β-Ga<sub>1.5</sub>In<sub>0.5</sub>O<sub>3</sub>/β-In<sub>0.5</sub>Al<sub>0.5</sub>GaO<sub>3</sub> interface on β-Al<sub>0.25</sub>Ga<sub>1.75</sub>O<sub>3</sub>(010); an ML model of a dielectric-dependent hybrid with spin–orbit coupling (remark: this method failed a lab check); conduction band offset ΔE<sub>c</sub> (positive if lower in the first layer) 0.39 eV
Ca4Ge5Rh6S18 (P2); ML-DFT-r2SCAN; electron effective mass m* 1.07 mₑ